These calculated values have been blurred a little, so none is exact

compound	symmetry	case	theory	remark	result
c-Si	-	B substitutional next to an Au substitutional	approximate DFT-HSE06	-	pair binding energy (Au_Si[-] + B_Si[-] -> (Au_Si-B_Si)[2-], energy released on pairing) -0.28 eV
monoclinic HfO2	P21/c	Ba on Hf's site next to N on O's site	approximate DFT-HSE06	-	pair binding energy (Ba_Hf[2-] + N_O[+] -> (Ba_Hf-N_O)[-], energy released on pairing) 2.02 eV
alpha-Al2O3	R-3c	Si on Al's site next to a vacancy of Al	approximate DFT-HSE06	Si_Al–v_Al can rearrange into a lower defect; v_Al can rearrange into a lower defect	pair binding energy (neutral pair from neutral constituents, energy released on pairing) 7.34 eV
α-quartz SiO2	P3221	vacancy of Si next to interstitial Li	approximate DFT-HSE06	the host may rearrange around v_Si–Li_i(0)	pair binding energy (Va_Si[-] + Liᵢ[+] -> (Va_Si-Liᵢ)[0], energy released on pairing) 2.06 eV
zinc-blende InP	-	vacant In site next to a P-on-In antisite defect	approximate DFT-HSE06	P_In–v_In(+1) can rearrange into a lower defect; P_In–v_In can rearrange into a lower defect; v_In can rearrange into a lower defect	pair binding energy (P_In[2+] + Va_In[-] -> (P_In-Va_In)[+], energy released on pairing) 1.11 eV
wurtzite ZnO	-	Sn incorporated on the Zn sublattice next to Cl incorporated on the O sublattice	approximate DFT-HSE06	-	pair binding energy (Cl_O[+] + Sn_Zn[2+] -> (Cl_O-Sn_Zn)[3+], energy released on pairing) -1.73 eV
wurtzite GaN	-	Sn incorporated on the Ga sublattice next to Cd incorporated on the Ga sublattice	approximate DFT-HSE06	-	pair binding energy (p-type limit, EF = Ev, energy released on pairing) 0.19 eV
wurtzite AlN	P63mc	S on N's site next to S on N's site	approximate DFT-HSE06	-	pair binding energy (S_N[0] + S_N[0] -> (S_N-S_N)[0], energy released on pairing) 0.1 eV
monoclinic Ga₂O₃	-	Li interstitial defect next to Li incorporated on the Ga sublattice	approximate DFT-HSE06	-	pair binding energy (Li_Ga[-] + Liᵢ[+] -> (Li_Ga-Liᵢ)[0], energy released on pairing) 0.75 eV
3C-SiC	-	vacant Si site next to B incorporated on the Si sublattice	approximate DFT-HSE06	B_Si–v_Si can rearrange into a lower defect; v_Si can rearrange into a lower defect	pair binding energy (B_Si[-] + Va_Si[-] -> (B_Si-Va_Si)[2-], energy released on pairing) -0.1 eV
monoclinic ZrO₂	-	vacant Zr site next to Nb incorporated on the Zr sublattice	approximate DFT-HSE06	the host may rearrange around Nb_Zr–v_Zr(0); the host may rearrange around v_Zr(0); v_Zr can rearrange into a lower defect	pair binding energy (neutral pair from neutral constituents, energy released on pairing) 2.88 eV
2H-MoS₂	-	Cl incorporated on the S sublattice next to C incorporated on the S sublattice	approximate DFT-HSE06	-	pair binding energy (neutral pair from neutral constituents, energy released on pairing) 0.32 eV